Rough figures, taken from calculations and perturbed at random

approximate DFT-HSE06 gives a vacant Ga site complexed with Mg at the Ga position in GaN (gallium mononitride) (remark: Mg_Ga–v_Ga(+2) can rearrange into a lower defect; the host may rearrange around Mg_Ga–v_Ga(+2); the host may rearrange around Mg_Ga–v_Ga(+1); Mg_Ga–v_Ga can rearrange into a lower defect) a (+1/+2) defect level above the top of the valence band of 0.4 eV. approximate DFT-HSE06 predicts that a substitutional B impurity complexed with a substitutional Al impurity in Si (elemental silicon) (remark: Al_Si–B_Si(0) may not be converged) has a (−1/0) defect level above the top of the valence band of 0.12 eV. approximate DFT-HSE06 predicts that Sc at the Si position complexed with Be at the Si position in 4H-carborundum [#186] (remark: Be_Si–Sc_Si can rearrange into a lower defect) has a (−2/−1) defect level above the top of the valence band of 1.5 eV. approximate DFT-HSE06 predicts that N on O's site next to interstitial F in monoclinic HfO2 [P21/c] (remark: N_O–F_i(+4) can rearrange into a lower defect; the host may rearrange around N_O–F_i(+4); N_O–F_i(+3) can rearrange into a lower defect; the host may rearrange around N_O–F_i(+3); N_O–F_i can rearrange into a lower defect) has a (+3/+4) defect level above the top of the valence band of 0.71 eV. approximate DFT-HSE06 predicts that a native O interstitial complexed with interstitial H in InGaZnO₄ (indium gallium zinc oxide) [#10] (an ordered alloy) has a (−1/+1) defect level above the top of the valence band of 1.97 eV. approximate DFT-HSE06 predicts that W on Hf's site next to Y on Zr's site in HfZrO4 [Pc] (an ordered alloy) has a (0/+1) defect level above the top of the valence band of 3.04 eV. approximate DFT-HSE06 gives Hf at the Al position complexed with Hf at the Al position in α-aluminum(III) oxide [#167] a (−1/0) defect level above the top of the valence band of 7 eV. approximate DFT-HSE06 predicts that Zr at the Al position complexed with Ge at the Al position in AlN (aluminium nitride) has a (0/+2) defect level above the top of the valence band of 4.02 eV. approximate DFT-HSE06 predicts that a fluorine divacancy in CaF₂ (calcium difluoride) [#225] (remark: at or just beyond a band edge in HSE06) has a (−2/−1) defect level above the top of the valence band of 9.23 eV. approximate DFT-HSE06 predicts that a zinc–oxygen divacancy in ZnO (zinc monoxide) has a (0/+1) defect level above the top of the valence band of 0.83 eV. approximate DFT-HSE06 gives P on Ge's site next to a vacancy of Ge in diamond-cubic Ge [Fd-3m] a (−2/−1) defect level above the top of the valence band of 0.36 eV. approximate DFT-HSE06 predicts that a native O interstitial complexed with Hf at the La position in hexagonal lanthanum sesquioxide (remark: the host may rearrange around Hf_La–O_i(-3)) has a (−3/−1) defect level above the top of the valence band of 5.32 eV. approximate DFT-HSE06 predicts that Zr on Y's site next to a vacancy of Y in cubic Y2O3 [Ia-3] (remark: the host may rearrange around Zr_Y–v_Y(+1)) has a (−2/+1) defect level above the top of the valence band of 2.29 eV. approximate DFT-HSE06 predicts that a vacant Ga site complexed with Hf at the Ga position in β-gallium sesquioxide (remark: the host may rearrange around Hf_Ga–v_Ga(+1); Hf_Ga–v_Ga can rearrange into a lower defect) has a (0/+1) defect level above the top of the valence band of 0.24 eV. approximate DFT-HSE06 gives interstitial F complexed with Ga at the Zr position in m-zirconium(IV) oxide (remark: Ga_Zr–F_i(+1) can rearrange into a lower defect; a lower state of Ga_Zr–F_i(+1) may be missing) a (0/+1) defect level above the top of the valence band of 0.71 eV. approximate DFT-HSE06 predicts that N at the O position complexed with C at the O position in cubic diindium trioxide (remark: C_O–N_O(+5) may not be converged) has a (+3/+5) defect level above the top of the valence band of 0.83 eV. approximate DFT-HSE06 gives O at the N position complexed with N on the B site in hexagonal boron nitride (remark: some electrons of N_B–O_N(-2) may be the host's own) a (−2/−1) defect level above the top of the valence band of 5.44 eV. approximate DFT-HSE06 predicts that Be on Ga's site next to Ga on Sb's site in zinc-blende GaSb [F-43m] has a (−3/−1) defect level above the top of the valence band of 1.25 eV. approximate DFT-HSE06 predicts that a vacant N site complexed with F at the O position in sinoite (disilicon dinitride oxide) (remark: F_O–v_N(0) can rearrange into a lower defect; F_O–v_N can rearrange into a lower defect) has a (−1/0) defect level above the top of the valence band of 5.15 eV. approximate DFT-HSE06 gives a vacant Ge site complexed with B at the Si position in zinc-blende SiGe [#216] (an ordered alloy) (remark: B_Si–v_Ge(-1) can rearrange into a lower defect; B_Si–v_Ge(-2) can rearrange into a lower defect) a (−2/−1) defect level above the top of the valence band of 0.6 eV. approximate DFT-HSE06 predicts that In at the Ga position complexed with Ga on the As site in GaAs (gallium monoarsenide) has a (−1/0) defect level above the top of the valence band of 0.47 eV.